Rough figures, taken from calculations and perturbed at random.

In the approximate r2SCAN description of Ru migration by the interstitial mechanism in Cu2O (Pn-3m, cuprite, charge +1, unpaired electrons: 3) (remark: The search reached its limit of time before it had tried every likely hop, so a lower path is likelier than usual; The lowest form's or the saddle's largest moves, in the smaller cell and then in HSE06, add up to over 0.8 Å, so HSE06's value is less sure), the energy barrier for three-dimensional migration is 0.6 eV.
Within approximate HSE06, the energy barrier for three-dimensional migration for Li diffusing interstitially in diamond-cubic Ge (#227, singly positive) comes to 0.33 eV.
With the approximate HSE06 functional, the energy barrier for three-dimensional migration for Ru diffusing interstitially in zincblende ZnTe (#216, net charge 0, unpaired electrons: 2) (remark: The search reached its limit of time before it had tried every likely hop, so a lower path is likelier than usual) works out to about 0.69 eV.
Result for Cr diffusing interstitially in wurtzite BeO (#186, net charge 0, unpaired electrons: 4), approximate HSE06 level, energy barrier for three-dimensional migration: about 2.03 eV.
This section concerns Al diffusing interstitially in zincblende ZnTe (#216, triply positive) (remark: In r2SCAN a form with the displaced host atom further from the guest, or the host further rearranged, lies up to 0.5 eV below the lowest compact form), whose energy barrier for three-dimensional migration in approximate r2SCAN is 1.00 eV.
